SrSi/CdS(0001) Schottky contact by ML-r²SCAN => interface energy E_int -2.00 J/m²
HfZn2 on InAs(110) by ML-r²SCAN => interface energy E_int 0.43 J/m²
Ni2Ga3/3C-SiC(100) Schottky contact by ML-r²SCAN => interface energy E_int 1.82 J/m²
Hf3Rh5/AlN(000-1) Schottky contact by ML-r²SCAN => interface energy E_int 2.29 J/m²
Nb/AlAs(001) Schottky contact by ML-r²SCAN => interface energy E_int 0.53 J/m²
MgAg/O-terminated diamond(100) Schottky contact by ML-r²SCAN => interface energy E_int -4.43 J/m²
Ni3Ge/GaSb(110) Schottky contact by ML-r²SCAN => interface energy E_int 0.88 J/m²
MgIn on Ga2AsSb(110) by ML-r²SCAN => interface energy E_int 0.26 J/m²
LaRh3 on Ga2AsP(110) by ML-r²SCAN => interface energy E_int -0.51 J/m²
Pt2Si/AlGaSb2(110) Schottky contact by ML-r²SCAN => interface energy E_int 0.26 J/m²
Zn/AlN(000-1) Schottky contact by ML-r²SCAN => interface energy E_int 1.64 J/m²
TiRe on ZnO(000-1) by ML-r²SCAN => interface energy E_int -1.65 J/m²
Ba/AlGaN2(0001) Schottky contact by ML-r²SCAN => interface energy E_int 0.81 J/m²
Ti3SiC2/AlGaSb2(001) Schottky contact by ML-r²SCAN => interface energy E_int -0.23 J/m²
TaGe2/β-Ga2O3(-201) Schottky contact by ML-r²SCAN => interface energy E_int 1.09 J/m²
ScPt3/AlAs(001) Schottky contact by ML-r²SCAN => interface energy E_int 0.46 J/m²